Machine-learning estimates, not calculations

Formula & Space group & System & Theory & Remark & Result \\
\hline
wurtzite ZnO & P63mc & interstitial Cr next to interstitial Na & ML-predicted HSE06 & - & binding energy for Cr_i (q = 0) + Na_i (q = +1) -> (Cr_i-Na_i) (q = +1) (energy released on pairing) 0.21 eV \\
diamond (C) & - & Li–C defect pair (Li_C–C_i) & estimated HSE06 & shallow levels aren't counted & transition level ε(0/-) measured from the VBM 3.01 eV \\
hexagonal La2O3 & P-3m1 & K–S defect pair (KLa–SO) & ML-estimated HSE06 & shallow levels aren't counted & transition level ε(6+/4+) measured from the VBM 0.81 eV \\
Al2O3 & C2/m & Ag migration by the interstitial mechanism, θ-phase, charge 0 & ML-estimated HSE06 & - & migration barrier 0.16 eV \\
zinc-blende InP & F-43m & Al on In's site next to interstitial Ni & ML-HSE06 & shallow levels aren't counted & transition level ε(+/0) measured down from the CBM 0.96 eV \\
monoclinic Ga2O3 & - & La–Si defect pair (LaGa–SiGa) & ML-predicted HSE06 & shallow levels aren't counted & transition level ε(2+/+) measured from the VBM 0.33 eV \\
rutile SnO2 & P4_2/mnm & Fe interstitial migration, q=+2 & ML-predicted r2SCAN & - & migration barrier 0.6 eV \\
rutile TiO2 & P42/mnm & Fe on Ti's site next to Ta on Ti's site & ML-predicted HSE06 & - & binding energy for Fe_Ti (q = +1) + Ta_Ti (q = +1) + h⁺ -> (Fe_Ti-Ta_Ti) (q = +3) (energy released on pairing) 0 eV \\